Estimated by a model fitted to DFT

With ML-predicted HSE06, we obtain for Ga on Al's site next to W on Al's site in wurtzite AlN [P63mc] (remark: shallow levels aren't counted) a transition level above valence band (0/-1) of 4.87 eV.
With ML-predicted HSE06, we obtain for the Mn-Zr pair (Mn_{Hf}–Zr_{Hf}) in monoclinic HfO2 [P21/c, No. 14] (remark: shallow levels aren't counted) a transition level above valence band (+2/+1) of 0.47 eV.
Calculations on the La-N pair (La_{C}–N_{i}) in β-SiC with surrogate HSE06 (remark: shallow levels aren't counted) yield a transition level above valence band (+3/+2) of 0.15 eV.
With ML-estimated HSE06, we obtain for a pair made of a Mn interstitial defect and a vanadium interstitial defect in hexagonal La2O3 (remark: shallow levels aren't counted) a transition level above valence band (+5/+4) of 2.12 eV.
With ML-estimated HSE06, we obtain for the As-Mn pair (As_{O}–Mn_{Ge}) in rutile GeO2 [P42/mnm, No. 136] (remark: shallow levels aren't counted) a transition level above valence band (+4/+2) of 1.26 eV.
With ML-predicted HSE06, we obtain for Sb on Zr's site next to W on Hf's site in HfZrO4 [Pc] (an ordered alloy) (remark: shallow levels aren't counted) a transition level above valence band (+3/+2) of 3.01 eV.
With estimated HSE06, we obtain for the Al-Mn pair (Al_{Si}–Mn_{i}) in Si (remark: shallow levels aren't counted) a transition level above valence band (+1/0) of 0.88 eV.
Calculations on the Si-W pair (Si_{Ga}–W_{Ga}) in GaN with surrogate HSE06 (remark: shallow levels aren't counted) yield a transition level above valence band (+4/+3) of 0.71 eV.
Calculations on the Na-Ta pair (Na_{Al}–Ta_{Al}) in theta-Al2O3 with estimated HSE06 (remark: shallow levels aren't counted) yield a transition level above valence band (-1/-2) of 5.96 eV.
Calculations on a vacancy of As next to interstitial Cl in zinc-blende GaAs [F-43m] with ML-predicted HSE06 (remark: shallow levels aren't counted) yield a transition level above valence band (-1/-2) of 1.21 eV.
With ML-HSE06, we obtain for the Ca-Y pair (Ca_{In}–Y_{Zn}) in ZnGaInO4 [P2/m, No. 10] (modeled as an ordered alloy) (remark: shallow levels aren't counted) a transition level above valence band (+1/0) of 0.19 eV.
With ML-HSE06, we obtain for the Ca-Na pair (Ca_{Ga}–Na_{Ga}) in beta-Ga2O3 [C2/m, No. 12] (remark: shallow levels aren't counted) a transition level above valence band (-2/-3) of 2.09 eV.
With ML-predicted HSE06, we obtain for Cd on W's site next to interstitial Cr in 2H-WS2 [P63/mmc] (remark: shallow levels aren't counted) a transition level above valence band (0/-1) of 0.61 eV.
Calculations on the Fe-Sn pair (Fe_{B}–Sn_{B}) in h-BN with ML-HSE06 (remark: shallow levels aren't counted) yield a transition level above valence band (0/-1) of 4.19 eV.